## Ga3MnRu2 [P4/mmm], neutral Ru vacancy, Ru-rich
ML-r²SCAN results
defect formation energy: 0.56 eV

## Ba3Sr3Sc8O18 [P21/m]
ML-r²SCAN results
shear modulus: 70 GPa

## CoTiIr4 [P4/mmm]
ML-r²SCAN results
bulk modulus: 296 GPa

## monoclinic AgBaSe3Y(1 0 -1) [P21/m, monoclinic], from the bulk band edges
ML-r2SCAN+rVV10 results
ionization potential: 3.46 eV